La3Rh2 [R-3] by ML-r2SCAN => G-modulus 12.5 GPa
NbMnRh14 [P3m1] by ML-r2SCAN => G-modulus 131 GPa
K2NiF4-type K2MnF4 by ML-r2SCAN+U => G-modulus 20.7 GPa
VCr3Zn [Cm] by ML-r2SCAN => G-modulus 77 GPa
Ca2Ge [P4_2/m] by ML-r2SCAN => G-modulus 22.0 GPa
NiBr2 [R-3m] by ML-r2SCAN+rVV10 => G-modulus 15.7 GPa
MnCu2GeTeSe3 [P1] by ML-r2SCAN => G-modulus 23.4 GPa
La8Pd9Se12 [I-42d] by ML-r2SCAN => G-modulus 28.1 GPa
BaSrH2BrClO2 [P6_3mc] by ML-r2SCAN => G-modulus 13.4 GPa
Ba8CaP6 [R-3] by ML-r2SCAN+rVV10 => G-modulus 13.8 GPa
Zr4ScSbP3 [P-62m] by ML-r2SCAN+rVV10 => G-modulus 72 GPa
LuMgHf2N4 [Imma] by ML-r2SCAN => G-modulus 171 GPa